Estimates for ideal, clean interfaces

Compound; Theory; Remark; Result
PtSn2(110) on a CaBr2(100) substrate; surrogate r²SCAN+rVV10; this method failed a lab check: work of separation; ideal work of separation (W_sep) 0.2 J m-2
Sr(111)/B-ended HfB2(0001) stack; surrogate r²SCAN+rVV10; this method has passed no lab check, and failed one on pairs that react; separation work 3.2 J m-2
R-3m RbLuS2(10-14) on R-3m Bi2Te3(0001); surrogate r²SCAN+rVV10; -; ideal work of separation (W_sep) 0.3 J m-2
Co3O4(110) on an YPtSb(110) substrate; surrogate r²SCAN+rVV10; -; ideal work of separation (W_sep) 2.6 J m-2
Fe2B(001) on a Cu3Au(100) substrate; surrogate r²SCAN+rVV10; -; ideal work of separation (W_sep) 4.4 J m-2
Os(0001)/V2C(111) stack; surrogate r²SCAN+rVV10; this method has passed no lab check, and failed one on pairs that react; separation work 4.8 J m-2
DyH2(111) on a KSmS2(10-11) substrate; surrogate r²SCAN+rVV10; this method failed a lab check: work of separation; ideal work of separation (W_sep) 0.8 J m-2
ThP(100) on a V2Se9(110) substrate; surrogate r²SCAN+rVV10; this method failed a lab check: work of separation; ideal work of separation (W_sep) 1.5 J m-2
Pa-3 PdSb2(111) on Pnma Sr2Si(100); surrogate r²SCAN+rVV10; this method failed a lab check: work of separation; ideal work of separation (W_sep) 1.9 J m-2
Fm-3m Ag(110) on F-43m AlAs(110); surrogate r²SCAN+rVV10; this method failed a lab check: work of separation; ideal work of separation (W_sep) 1.2 J m-2
Sc3InN(100) on a NaBr(100) substrate; surrogate r²SCAN+rVV10; this method failed a lab check: work of separation; ideal work of separation (W_sep) 0.5 J m-2
LuPd(111) on a SnS2(0001) substrate; surrogate r²SCAN+rVV10; this method failed a lab check: work of separation; ideal work of separation (W_sep) 3.6 J m-2